Surrogate-model predictions (not simulated directly).

| Compound | Space group | System | Method | Remark | Result |
|---|---|---|---|---|---|
| Rh(Ga) alloy at 500 K | - | - | ML-r²SCAN | - | free energy of grain boundary segregation -0.3 eV |
| NaTaO3/LaGaO3 interface (substrate: SrTiO3(001)) | - | - | an ML model of a dielectric-dependent hybrid + spin-orbit coupling | this method failed a lab check | hole barrier from NaTaO3 into LaGaO3 -0.2 eV |
| AlGa2BO6 | C2/c | - | ML-r²SCAN+rVV10, averaged at 300 K | - | average hole effective mass 2.8 m0 |
| trigonal MgBr2(0001)/zircon-type HfSiO4(110) stack | - | - | ML-r²SCAN+rVV10 | this method failed a lab check | work of separation 0.2 J/m^2 |
| Ca(111) on CaWO4(112) (scheelite structure) | - | - | ML-r²SCAN+rVV10 | this method failed a lab check | work of separation 1.4 J/m^2 |
| ZrSn3F10 | Cmcm | - | ML-r²SCAN | - | valence-band hole effective mass 4 m0 |
| Nb2TeSe3I4 | Cm | H in an interstitial position (H_i) | an ML model of the study of a defect (r²SCAN+rVV10, against HSE06's band edges) | further charges may be stable | defect formation energy at mid-gap under the most favorable growth conditions 1.6 eV |
| Hf2PdP2(10-10) surface | P6_3/mmc | - | ML-r²SCAN | - | surface formation energy 1.4 J/m^2 |
| I4/mmm WSi2(001) on P-3m1 MgI2(0001) | - | - | ML-r²SCAN+rVV10 | this method failed a lab check | work of separation 0.3 J/m^2 |
| Tb3TaO7(011) surface | C222_1 | - | ML-r²SCAN | 4f levels left out | ionization potential 6.3 eV |
| LaMgSi2(130) surface | Cmcm | - | ML-r²SCAN | - | surface formation energy 0.9 J/m^2 |
| SrHgF6 | R-3m | - | ML-HSE06 | - | estimated bandgap 1.9 eV |